Surrogate-model predictions

formula  method  remark  work of separation [J m⁻²]
tetragonal Cu2CdGeSe4(001) on top of hexagonal InGaO3(11-20)  ML-predicted r2SCAN+rVV10  -  0.75
rock-salt HoS(100) on top of tetragonal TiH2(101)  ML-predicted r2SCAN+rVV10  -  1.25
tetragonal YB4(100) on top of cubic AcH2(111)  ML-predicted r2SCAN+rVV10  -  1.79
Fm-3m LaH2(111) on R-3m CuInO2(01-12)  ML-predicted r2SCAN+rVV10  this method failed a lab check: work of separation  1.73
Im-3m Li(100) on Fm-3m SrSe(100)  ML-predicted r2SCAN+rVV10  this method failed a lab check: work of separation  0.5
orthorhombic CrB(021) on top of hexagonal BeO(11-20)  ML-predicted r2SCAN+rVV10  this method failed a lab check: work of separation  1.55
hexagonal MoN(10-11) on top of tetragonal Ta2B(101)  ML-predicted r2SCAN+rVV10  -  5.36
tetragonal PbTiO3(210) on top of rhombohedral KSmS2(10-14)  ML-predicted r2SCAN+rVV10  -  1.26
C40 NbGe2(0001) on top of SiO2(101) (P41212)  ML-predicted r2SCAN+rVV10  this method failed a lab check: work of separation  2.39
fcc Al(110) on top of rutile CoF2(110)  ML-predicted r2SCAN+rVV10  this method failed a lab check: work of separation  1.13
P63/mmc La(0001) on P21/c SrNb2O6(101)  ML-predicted r2SCAN+rVV10  this method failed a lab check: work of separation  1.75
CsCl-type NdCd(111) on top of cubic BaS(100)  ML-predicted r2SCAN+rVV10  this method failed a lab check: work of separation  0.91
tetragonal MoSi2(001) on top of cubic V3Si(100)  ML-predicted r2SCAN+rVV10  -  4.45
fcc Th(100) on top of orthorhombic Pd3S(111)  ML-predicted r2SCAN+rVV10  -  4.25
trigonal ZrS2(0001) on top of half-Heusler ZrCoBi(100)  ML-predicted r2SCAN+rVV10  -  1.33
Fm-3m Ca(111) on Fm-3m CaS(100)  ML-predicted r2SCAN+rVV10  this method failed a lab check: work of separation  0.55
cubic PbSe(100) on top of cubic CuBr(110)  ML-predicted r2SCAN+rVV10  -  0.26
tetragonal CoPt(101) on top of cubic LaMg(111)  ML-predicted r2SCAN+rVV10  -  3.37
Fm-3m TiN(100) on P2/c ZnWO4(111)  ML-predicted r2SCAN+rVV10  this method failed a lab check: work of separation  1.04
Ia-3 Y2O3(110) on Pm-3m SrMnO3(110)  ML-predicted r2SCAN+rVV10  -  1.44
cubic TiC(100) on top of hexagonal YGa2(11-20)  ML-predicted r2SCAN+rVV10  -  2.01
orthorhombic Nb5B6(010) on top of hexagonal LaGa2(10-11)  ML-predicted r2SCAN+rVV10  -  2.97
interface between Os(0001) and MoSi-terminated Mo3Si(001) (A15 structure)  ML-predicted r2SCAN+rVV10  this method has passed no lab check, and failed one on pairs that react  4.93
hexagonal Ta2GaC(0001) on top of C40 TaGe2(0001)  ML-predicted r2SCAN+rVV10  -  4.62